Estimated by a model fitted to DFT

ML-HSE run on θ-Al₂O₃ (C2/m), Zr–F complex (Zr_Al–F_O) finished: binding energy (positive if they attract) (F_O(+1) + Zr_Al(+1) → F_O–Zr_Al(+2)) = -0.6 eV
ML-estimated HSE run on ordered Hf₀.₅Zr₀.₅O₂ (Pc), vacancy–In complex (V_O–In_Hf), long-range-ordered alloy finished: binding energy (positive if they attract) (In_Hf(0) + v_O(+2) → In_Hf–v_O(+2)) = 0.63 eV
ML-HSE run on cubic Sc₂O₃, Cu–Hf complex (Cuᵢ–Hf_Sc) finished: binding energy (positive if they attract) (Hf_Sc(0) + Cu_i(-1) → Hf_Sc–Cu_i(-1)) = 0.61 eV
surrogate HSE run on 2H-MoS₂ (P6₃/mmc), Re–Mg complex (Re_Mo–Mg_Mo) finished: binding energy (positive if they attract) (Mg_Mo(-2) + Re_Mo(+1) → Mg_Mo–Re_Mo(-1)) = 0.98 eV
ML-predicted HSE run on 4H-SiC (P63mc), Be on Si's site next to O on Si's site finished: binding energy (positive if they attract) (Fermi level at the conduction band's bottom) = 0.26 eV
estimated HSE run on 2H-WSe₂, vanadium interstitial defect adjacent to a substitutional Lu impurity at the W site finished: binding energy (positive if they attract) (Lu_W(-2) + vanadium_i(+1) → Lu_W–vanadium_i(-1)) = 1.3 eV
ML-HSE run on AlN, Li–Li complex (Liᵢ–Li_Al) finished: binding energy (positive if they attract) (Fermi level at the valence band's top) = 0.37 eV
ML-predicted HSE run on InP, Na–S complex (Naᵢ–S_P) finished: binding energy (positive if they attract) (Fermi level at the valence band's top) = -0.42 eV
estimated HSE run on zinc-blende SiGe (F-43m), Au on Si's site next to Bi on Ge's site, an ordered alloy finished: binding energy (positive if they attract) (Au_Si(-2) + Bi_Ge(+1) + e⁻ → Au_Si–Bi_Ge(-2)) = 0.97 eV
ML-estimated HSE run on ZnO, F–Cl complex (Fᵢ–Cl_O) finished: binding energy (positive if they attract) (between neutral defects) = 2.69 eV
ML-estimated HSE run on low quartz (SiO₂), vanadium interstitial defect adjacent to a substitutional Fe impurity at the Si site finished: binding energy (positive if they attract) (Fe_Si(0) + vanadium_i(+2) → Fe_Si–vanadium_i(+2)) = 0.98 eV
estimated HSE run on CuAu-I ordered In₀.₅Ga₀.₅As, Be–P complex (Beᵢ–P_Ga), long-range-ordered alloy finished: binding energy (positive if they attract) (P_Ga(0) + Be_i(+2) + 2 e⁻ → P_Ga–Be_i(0)) = 0.97 eV
ML-HSE run on beta-Ga₂O₃, Fe–F complex (Feᵢ–F_O) finished: binding energy (positive if they attract) (F_O(+1) + Fe_i(0) → F_O–Fe_i(+1)) = 0.15 eV
estimated HSE run on β-Si3N4 (P63/m), Y on Si's site next to interstitial H finished: binding energy (positive if they attract) (Y_Si(0) + H_i(+1) → Y_Si–H_i(+1)) = 0.77 eV
surrogate HSE run on bixbyite In₂O₃, Zr–Sb complex (Zr_In–Sb_In) finished: binding energy (positive if they attract) (between neutral defects) = -0.62 eV
ML-HSE run on hexagonal La₂O₃, Y–Ga complex (Y_La–Ga_O) finished: binding energy (positive if they attract) (Fermi level at mid-gap) = 0.59 eV